None of the values below was calculated or measured; each is a machine-learned estimate of what the named method would yield. Some random noise has been added.

ML-DFT-r2SCAN predicts the relaxed work of separation (impurity left on the energetically preferred surface) for a layer of tungsten(110) on a substrate of zinc oxide (101̄0) with N at a coverage of 0.93 ML sandwiched between them (remark: not checked against measurements) to be 0.9 J/m^2.
With exchange and correlation described by ML-r²SCAN+rVV10, the work of separation (relaxed, with the impurity staying on whichever surface gives the lower energy) for a film of copper(111) on diniobium carbide (011̄1) with an amount of C equivalent to 0.58 ML at the interface (remark: this method has passed no lab check, and failed one on pairs that react) is about 2.95 J/m^2.
This section concerns tin(100) on lithium oxide (111) with Cr at 4.3 atoms per nm² between them (remark: this method failed a lab check: a work of adhesion's change between two substrates), whose impurity-modified work of separation in ML-r²SCAN+rVV10 is 0.6 J/m^2.
Going by ML-DFT-r2SCAN, the interfacial work of separation (both surfaces relaxed, impurity retained by the one that binds it more strongly) for a layer of copper(111) on a substrate of lithium tantalate (101̄0) with Cl at 11.4 atoms per nm² sandwiched between them (remark: not checked against measurements) should be about 0.1 J/m^2.
The ML-DFT-r2SCAN functional places the relaxed separation energy per unit area for tungsten(110) on iridium oxide (100) with 14.2 atoms/nm² of S between them (remark: not checked against measurements) at 0.6 J/m^2.
The relaxed separation work obtained with ML-DFT-r2SCAN for copper(001) on dimolybdenum nitride (001) with O at 3/4 monolayer coverage where the two meet (remark: not checked against measurements) is 1.5 J/m^2.
The table lists the ML-r²SCAN+rVV10 relaxed work of separation (impurity left on the energetically preferred surface) for a film of nickel(111) on Hf-terminated strontium hafnate (010) with 1.2e15 Si atoms per square centimetre at the interface (remark: this method failed a lab check: a work of adhesion's change between two substrates) as 1.5 J/m^2.
For the relaxed work of separation (cost per unit area of detaching the film, with the impurity on the more favourable face) of the palladium(001)/indium tantalate (1̄11) interface with 9.8e14 atoms/cm² of Al (remark: this method failed a lab check: a work of adhesion's change between two substrates), ML-r²SCAN+rVV10 yields 2.2 J/m^2.
Modelling a film of tungsten(110) on ditantalum boride (101) with C at 5.7 atoms per nm² at the interface (remark: not checked against measurements) with ML-DFT-r2SCAN, one finds that the work of adhesion (energy per area to part the interface into relaxed surfaces, leaving the impurity where the energy is lower) is about 4.34 J/m^2.
The short answer is that the ML-DFT-r2SCAN interfacial work of separation (both surfaces relaxed, impurity retained by the one that binds it more strongly) for an overlayer of nickel(001) on lithium tantalate (112̄0) with F at a coverage of 1/2 ML at the buried interface (remark: not checked against measurements) is 1.2 J/m^2.
The ML-r²SCAN+rVV10 result for the relaxed work of adhesion of the indium(101)/polar orthorhombic hafnia-structured hafnium oxide (100) interface after the addition of H at a coverage of 0.38 ML (remark: this method failed a lab check: a work of adhesion's change between two substrates) is 0.50 J/m^2.
For a system consisting of the niobium(110)/Ta-terminated tungsten carbide-structured tantalum nitride (0001) interface after the addition of Mn at a coverage of 0.92 ML (remark: this method has passed no lab check, and failed one on pairs that react), the ML-r²SCAN+rVV10 interfacial work of separation is 4.78 J/m^2.
